Estimated by a model fitted to DFT

P4/mbm Ta3B2(110) on I-42d SiO2(101) | ML-estimated r2SCAN+rVV10 (remark: this method failed a lab check: work of separation) | work per unit area to separate the interface into two free surfaces: 2.9 J/m^2
TaNi2(001)/SRO(010) interface | ML-estimated r2SCAN+rVV10 | work per unit area to separate the interface into two free surfaces: 3.4 J/m^2